A fitted model's guesses for real and hypothetical materials

Q: What does an ML model of a learned potential give for a-S₁₄Si₈Sb₇₈?
A: The density is 5.3 g/cc.

Q: What does an ML model of a learned potential give for amorphous Ta–Si–Ti–O (15.1 at.% Ta, 14.5 at.% Si, 1.2 at.% Ti and 69.2 at.% O)?
A: The density is 4.5 g/cc.

Q: What does an ML model of a learned potential give for amorphous AsTeSe (atomic ratio As:Te:Se = 41:47:12)?
A: The density is 5.2 g/cc.

Q: What does an ML model of a learned potential give for amorphous GeSiSe (atomic ratio Ge:Si:Se = 10:5:85)?
A: The density is 3.9 g/cc.

Task: estimate the ML model of a learned potential result for amorphous Si–Al–Sc–La–O–N (17.8 at.% Si, 12.5 at.% Al, 4.5 at.% Sc, 3 at.% La, 55.3 at.% O and 6.8 at.% N).
Answer: density 3.1 g/cc

Q: What does an ML model of a learned potential give for amorphous Sb74Y26 oxynitride with 17% N?
A: The density is 5.1 g/cc.

Q: What does an ML model of a learned potential give for amorphous Si–La–Ta–O (21 at.% Si, 6 at.% La, 6.3 at.% Ta and 66.7 at.% O)?
A: The density is 4.0 g/cc.

Task: estimate the ML model of a learned potential result for amorphous Si20Ge23Se57.
Answer: density 3.8 g/cc

Q: What does an ML model of a learned potential give for amorphous Ti–Y–Si–Sc–O (19.3 at.% Ti, 7.7 at.% Y, 5.3 at.% Si, 2.8 at.% Sc and 64.9 at.% O)?
A: The density is 4.2 g/cc.

Q: What does an ML model of a learned potential give for amorphous GaGeAsSe (atomic ratio Ga:Ge:As:Se = 12:14:8:66)?
A: The density is 4.2 g/cc.

Q: What does an ML model of a learned potential give for amorphous Si–Ta–O–N (26.3 at.% Si, 7.8 at.% Ta, 53.4 at.% O and 12.5 at.% N)?
A: The density is 3.6 g/cc.

Task: estimate the ML model of a learned potential result for amorphous Al–Mg–Ta–Si–O (19.6 at.% Al, 10.6 at.% Mg, 5.9 at.% Ta, 3.1 at.% Si and 60.9 at.% O).
Answer: density 4.0 g/cc

Q: What does an ML model of a learned potential give for amorphous As63Al22Y15 oxynitride with 22% N?
A: The density is 4.1 g/cc.

Task: estimate the ML model of a learned potential result for amorphous As$_{3}$Te$_{7}$.
Answer: density 5.6 g/cc

Task: estimate the ML model of a learned potential result for amorphous GeTe (atomic ratio Ge:Te = 48:52).
Answer: density 5.4 g/cc

Task: estimate the ML model of a learned potential result for amorphous Si–Ta–Al–O–N (25.6 at.% Si, 6.8 at.% Ta, 3.6 at.% Al, 44.8 at.% O and 19.2 at.% N).
Answer: density 3.7 g/cc